Estimates, from a fitted model

Columns: ML-estimated band gap [eV]; ML-estimated thermal conductivity [W m⁻¹ K⁻¹]
As₂GeS₄ is 2.31 1.66
SnS₀.₉Te₁.₁ (P3̄m1, #164) is 0.76 1.49
OS₀.₉₆Te₀.₀₄ is 2.92 2.42
K2Ge0.7Sn0.3Au2S4 (P-1) is 2.73 0.73
CeBi5IO11 is 2.53 0.91
FNb₂O₆Sr₂ is 3.32 1.80
As0.6V0.4O2 is 1.96 3.00
Mn₀.₉Fe₂.₁TeS₆ is 1.05 2.28
Lu0.53Er0.47VO4 is 3.64 6.4
Ti3Sn4Pt4 is 0.99 5.6
CaKPS₄ is 3.76 1.58
NiC2(OP)2 is 1.99 7.4
ZnSe₀.₂₃Te₀.₇₇ is 2.16 5.6
GdGeKS₄ is 3.29 1.30
GeSb is 0.63 17.5
BiOPdTe is 0.20 3.10